| crystal | space group | system | functional | remark | result |
|---|---|---|---|---|---|
| Na3La2ScS6 | P-1, triclinic | - | ML-r2SCAN shifted to the HSE06 gap | - | threshold energy for direct absorption of 1 per micrometer 3.59 eV |
| Ac2InTe | R-3m, rhombohedral | - | ML-r2SCAN+rVV10 | - | localized surface plasmon resonance quality factor −ε1/ε2 at 633 nm 0.13 |
| PbReO4 | I41/a | - | ML-r2SCAN | - | refr. index 2.34 |
| C12H12Cu2Hf2O10 | P-1, triclinic | - | ML-r2SCAN+rVV10 shifted to the HSE06 gap | - | long-wavelength index of refraction 1.75 |
| Eu2OSe | I-42d, tetragonal | chlorine substituting for oxygen (Cl_O), under the most favorable growth conditions for the defect | ML-r2SCAN with HSE06 band edges | further charges may be stable | defect formation energy of the -1 charge state for EF at the valence band edge 3.56 eV |
| Cs2KAl3Sb2 | R-3m, rhombohedral | - | ML-HSE06 | - | predicted smallest direct gap 1.50 eV |
| Zr2AsN | Cmcm, orthorhombic | - | ML-r2SCAN | - | Debye temperature 500 K |
| Li2CdThS4 | I-42m | - | ML-r2SCAN | - | net magnetization 0.000 μB/atom |
| LuSc13N6 | P63/m, hexagonal | - | ML-r2SCAN | - | colour parameter L* 67.4 |
| La3Ag2Al | P4/mmm, tetragonal | - | ML-r2SCAN | - | imaginary dielectric function ε2 (interband only) at 1.25 eV 30.9 |
| Ni15ZnSn4 | P4/mmm, tetragonal | - | ML-r2SCAN | - | reflectivity at 650 nm 69.4 % |
| In7Si13 | P-3m1, trigonal | - | ML-r2SCAN | - | reflectivity at 650 nm 50.7 % |
| TiCoRuSn | F-43m, cubic | - | ML-r2SCAN | - | reflectivity at 633 nm 47.9 % |
| HfCu3Zn9 | C2/m, monoclinic | - | ML-r2SCAN | - | ratio of absorption cross-section to particle volume for a small sphere suspended in water at wavelengths of 700 to 1350 nm 3.82 μm²/μm³ |
| Ba5Fe9Ni6Ru4Rh6 | Cmcm, orthorhombic | - | ML-r2SCAN | - | stiffness coefficient c11 149 GPa |
| C49-structured TiSi2 (001)–Ti (0001) interface | - | - | ML-r2SCAN+rVV10 | this method failed a lab check | Wad (capped at 2γ_metal) 4.26 J m-2 |